Estimated by a model fitted to DFT

surrogate HSE06 gives an extra, interstitial N atom beside Si in place of one C atom in C (Fd-3m) (remark: shallow levels aren't counted) a thermodynamic +1/0 level above the valence band of 1.77 eV.
ML-estimated HSE06 gives beryllium substituting for silicon paired with bismuth at a silicon site in 4H-SiC (P63mc) a binding energy (positive if they attract) (between neutral defects) of 3.05 eV.